Neural-network predictions for materials that may not exist (not calculations):

At the ML-r²SCAN+rVV10 level, MgNiPt(121) (Imma) shows a surface energy of 1.9 J/m². At the ML-r²SCAN level, the (113) surface of SrPtSi6 (P4/mmm) shows a surface energy of 1.0 J/m². According to ML-r²SCAN+rVV10, the (411) surface of GaTe3 (Im-3m) has a surface energy of 0.3 J/m². According to ML-r²SCAN, Li₃Pt₄Al(310) (Im3̄m) has a surface energy of 1.7 J/m². According to ML-r²SCAN, the (10-2) surface of Cr7N (P21/m) has a surface energy of 2.2 J/m². At the ML-r²SCAN level, Hf₂Zr₂C₃(001) (C2/m) shows a surface energy of 2.2 J/m². At the ML-r²SCAN level, Cu₂AsTe₂(0001) (R3̄m) shows a surface energy of 0.1 J/m². At the ML-r²SCAN+rVV10 level, Ca₂CdO₃(331̄) (Cc) shows a surface energy of 1.0 J/m². At the ML-r²SCAN level, Pd₂GeO₆(101) (P2/m) shows a surface energy of 1.2 J/m². At the ML-r²SCAN level, ErZnSn(101̄4) (P6₃/mmc) shows a surface energy of 1.1 J/m². At the ML-r²SCAN level, BaAl₂(0001) (P6/mmm) shows a surface energy of 0.8 J/m². According to ML-r²SCAN, Pt₄Al₁₃(001) (C2/m) has a surface energy of 1.2 J/m².